Surrogate-model predictions

At the estimated r²SCAN+rVV10 level, P6₃/mmc AlTi₄N₃(0001)/Imm2 Cu₂GeTe₃(010) shows a work of separation W_sep of 2.68 J/m2. According to estimated r²SCAN+rVV10, Fm3̄m Ni(100)/P6₃/mmc NiAs(101̄0) has a work of separation W_sep of 3.24 J/m2. According to estimated r²SCAN+rVV10, Pm3̄m BaSnO₃(110)/F4̄3m GaSb(110) has a work of separation W_sep of 1.37 J/m2. At the estimated r²SCAN+rVV10 level, P6₃/mmc BN(0001)/P2₁2₁2₁ BaGeO₃(001) shows a work of separation W_sep of 0.43 J/m2. According to estimated r²SCAN+rVV10, Im-3m Ta(100) on P63/mmc NbSe2(0001) has a work of separation W_sep of 2.64 J/m2. At the estimated r²SCAN+rVV10 level, I4̄2m V₃S(101)/Im3̄m Nb(110) shows a work of separation W_sep of 3.97 J/m2. According to estimated r²SCAN+rVV10, Im-3m Mo(110) on I41/amd TaBO4(110) (remark: this method failed a lab check: work of separation) has a work of separation W_sep of 2.32 J/m2. According to estimated r²SCAN+rVV10, F4̄3m NiMnSb(100)/Fm3̄m Cu(111) has a work of separation W_sep of 2.72 J/m2. At the estimated r²SCAN+rVV10 level, I4̄2d CdGeAs₂(110)/Pbam Bi₂Al₄O₉(100) shows a work of separation W_sep of 0.67 J/m2. According to estimated r²SCAN+rVV10, Pnma BiCuS₂(001)/Fm3̄m NaCl(110) has a work of separation W_sep of 0.27 J/m2. At the estimated r²SCAN+rVV10 level, Fm3̄m Pt(110)/Fm3̄m Rb₂PtCl₆(100) (remark: this method failed a lab check: work of separation) shows a work of separation W_sep of 0.5 J/m2. According to estimated r²SCAN+rVV10, Fd-3m Pd13Te3(111) on P42/mnm FeGa3(111) (remark: this method failed a lab check: work of separation) has a work of separation W_sep of 3.59 J/m2. At the estimated r²SCAN+rVV10 level, P4₂/mmc PtS(101)/Fm3̄m Rb₂TeCl₆(110) shows a work of separation W_sep of 0.27 J/m2. According to estimated r²SCAN+rVV10, Pm-3m Cu3Au(111) on Pm-3m NdZn(111) has a work of separation W_sep of 2.59 J/m2. At the estimated r²SCAN+rVV10 level, R3̄m RbLaSe₂(0001)/R3̄m Ca₂AsI(0001) shows a work of separation W_sep of 0.21 J/m2. At the estimated r²SCAN+rVV10 level, R3̄c Ga₂O₃(0001)/P6₃/mmc BaAgP(0001) shows a work of separation W_sep of 1.28 J/m2. At the estimated r²SCAN+rVV10 level, an Al(111)/TiSi(210) stack (remark: this method has passed no lab check, and failed one on pairs that react) shows a work of separation W_sep of 2.11 J/m2. According to estimated r²SCAN+rVV10, P6/mmm TaB₂(0001)/Pnma BaH₂(001) (remark: this method failed a lab check: work of separation) has a work of separation W_sep of 1.25 J/m2. At the estimated r²SCAN+rVV10 level, Pm-3m Mg3NF3(100) on C2/c Ba2ZnO3(001) shows a work of separation W_sep of 0.99 J/m2. At the estimated r²SCAN+rVV10 level, P6₃/mmc Re(0001)/P6₃/mmc Ta₃AlC₂(0001) shows a work of separation W_sep of 5.61 J/m2. At the estimated r²SCAN+rVV10 level, Fd3̄m YNi₂(100)/Pnma SrNbO₃(010) shows a work of separation W_sep of 2.31 J/m2. According to estimated r²SCAN+rVV10, Cmcm ScGe₂(021)/Im3̄m Na(110) has a work of separation W_sep of 1.28 J/m2. At the estimated r²SCAN+rVV10 level, Pnma IrSi(010)/P6₃/mmc InGaO₃(112̄0) (remark: this method failed a lab check: work of separation) shows a work of separation W_sep of 2.46 J/m2. According to estimated r²SCAN+rVV10, F4̄3m NbRuSb(110)/I4₁/amd ScVO₄(100) has a work of separation W_sep of 1.54 J/m2.